* CdReTeO$_6$ in P$\bar{4}$2$_1$m, H in an interstitial position (H$_{\mathrm{i}}$), in the growth that favours it most: ML-r2SCAN+rVV10 with HSE06 band edges (remark: further charges may be stable) formation energy with Fermi level in mid gap 0.60 eV
* tetragonal Cu$_2$S, Mg replacing Cu (Mg$_{\mathrm{Cu}}$), in the growth that favours it most: ML-r2SCAN with HSE06 band edges (remark: further charges may be stable) formation energy with Fermi level in mid gap 1.40 eV
* BaSc2Si3O10 in P21/m, F on O's site, in the growth that favours it most: ML-r2SCAN with HSE06 band edges (remark: further charges may be stable) formation energy with Fermi level in mid gap 0.14 eV
* CuGaCOCl$_4$ in P$\bar{1}$, S replacing Cl (S$_{\mathrm{Cl}}$): an ML model of the study of a defect (r2SCAN+rVV10, against HSE06's band edges, with one trapped carrier's self-interaction removed) (remark: further charges may be stable) defect's formation energy in mid-gap, under the growth that favours it 1.13 eV
* Ag$_2$VO$_3$F in C2/c, vacancy on the O sublattice (v$_{\mathrm{O}}$), in the growth that favours it most: ML-r2SCAN with HSE06 band edges (remark: further charges may be stable) formation energy with Fermi level in mid gap 2.02 eV
* CsC2N3 in P63/m, N vacancy, in the growth that favours it most: ML-r2SCAN with HSE06 band edges (remark: further charges may be stable) formation energy with Fermi level in mid gap 1.88 eV
* Mg$_2$SiO$_4$ in Cmc2$_1$, Fe in an interstitial position (Fe$_{\mathrm{i}}$), in the growth that favours it most: ML-r2SCAN with HSE06 band edges (remark: further charges may be stable) formation energy with Fermi level in mid gap 5.41 eV
* Cs3NaTh2S6 in C2/m, Ca on S's site, in the growth that favours it most: ML-r2SCAN+rVV10 with HSE06 band edges (remark: further charges may be stable) formation energy with Fermi level in mid gap 1.38 eV
* FeAs2 in Pnnm, Ge on As's site, in the growth that favours it most: ML-r2SCAN with HSE06 band edges (remark: further charges may be stable) formation energy with Fermi level in mid gap 0.72 eV
* mercury beryllium sulfide (HgBeS$_2$) in Pna2$_1$, H in an interstitial position (H$_{\mathrm{i}}$), in the growth that favours it most: ML-r2SCAN with HSE06 band edges (remark: further charges may be stable) formation energy with Fermi level in mid gap 1.27 eV
* magnesium gallium fluoride (MgGaF$_5$) in P2$_1$2$_1$2$_1$, Ru replacing Ga (Ru$_{\mathrm{Ga}}$), in the growth that favours it most: ML-r2SCAN with HSE06 band edges (remark: further charges may be stable) formation energy with Fermi level in mid gap 0.60 eV
* ordered Mg$_{0.5}$Zn$_{0.5}$GeAs$_2$ in I$\bar{4}$, vacancy on the As sublattice (V$_{\mathrm{As}}$), in the growth that favours it most: ML-r2SCAN+rVV10 with HSE06 band edges (remark: further charges may be stable) formation energy with Fermi level in mid gap 1.97 eV
* yttrium tungsten oxide (Y$_6$WO$_{12}$) in R$\bar{3}$, Ca replacing Y (Ca$_{\mathrm{Y}}$), in the growth that favours it most: ML-r2SCAN with HSE06 band edges (remark: further charges may be stable) formation energy with Fermi level in mid gap 0.38 eV
* monoclinic double perovskite Sr$_2$InNbO$_6$, Zn replacing In (Zn$_{\mathrm{In}}$), in the growth that favours it most: ML-r2SCAN with HSE06 band edges (remark: further charges may be stable) formation energy with Fermi level in mid gap -0.21 eV
* NaSi2P3 in P-1, Si vacancy, in the growth that favours it most: ML-r2SCAN+rVV10 with HSE06 band edges (remark: further charges may be stable) formation energy with Fermi level in mid gap 1.56 eV
* GeO$_2$ in P3$_1$21, Hf replacing Ge (Hf$_{\mathrm{Ge}}$), in the growth that favours it most: ML-r2SCAN with HSE06 band edges (remark: further charges may be stable) formation energy with Fermi level in mid gap 0.91 eV